These calculated values have been blurred a little, so none is exact

α-quartz SiO2, vacancy left by a missing Si atom and an extra H atom between lattice sites on neighbouring sites / approximate HSE06 (remark: v_Si–H_i(-1) may not be converged) / E_C − ε(0/-1): 4.04 eV
HfZrO4 (space group Pc), single Ta atom replacing Hf adjacent to one La atom in place of a host Hf atom, an ordered alloy / approximate HSE06 / depth of the 0/-1 level below the CBM: 0.87 eV
InGaZnO4 (space group P2/m), Li_Zn-Sn_In complex, an ordered alloy / approximate HSE06 / ε(+1/0) measured down from the conduction band edge: 3.06 eV
diamond (C), one S atom in place of a host C atom with one S atom in place of a host C atom as its nearest neighbour / approximate HSE06 / ε(+2/+1) measured down from the conduction band edge: 2.38 eV
zinc-blende GaAs, Ga monovacancy directly beside S occupying one As site / approximate HSE06 / distance of the 0/-1 level below the conduction band: 1.45 eV
wurtzite GaN (space group P63mc), nearest-neighbour configuration of Sc substituting for Ga and Cd substituting for Ga / approximate HSE06 / 0/-1 level below the conduction band minimum: 2.23 eV
corundum (Al2O3), Hf_Al-La_Al complex / approximate HSE06 (remark: some electrons of Hf_Al–La_Al(-2) may be the host's own; the host may rearrange around Hf_Al–La_Al(-2)) / ε(-1/-2) measured down from the conduction band edge: 0.62 eV
hafnon (HfSiO4), La_Hf substitution paired with titanium in place of one hafnium atom / approximate HSE06 / E_C − ε(0/-1): 6.94 eV
diamond cubic Si (space group Fd-3m), substitutional Pt on the Si sublattice next to Sb at a Si site / approximate HSE06 (remark: at or just beyond a band edge in HSE06) / depth of the +2/+1 level below the CBM: 1.28 eV
beta-Ga2O3, single N atom replacing O in the first coordination shell of substitutional Ca on the Ga site / approximate HSE06 / transition level below conduction band (-1/-2): 0.84 eV
bixbyite Y2O3, Zr occupying one Y site and the O vacancy side by side / approximate HSE06 (remark: at or just beyond a band edge in HSE06) / transition level below conduction band (-2/-3): -0.48 eV
3C-SiC (space group F-43m), C on Si's site next to O on C's site / approximate HSE06 / transition level below conduction band (+2/+1): 0.8 eV
wurtzite ZnO (space group P63mc), N-on-O substitution as a nearest neighbour of substitutional N on the O site / approximate HSE06 (remark: the host may rearrange around N_O–N_O(+3)) / charge transition level (+3/+2) below the conduction band minimum: 1.95 eV
bixbyite In2O3 (space group Ia-3), single N atom replacing O as a nearest neighbour of Al occupying one In site / approximate HSE06 / energy of the +1/0 transition below the conduction band bottom: 0.58 eV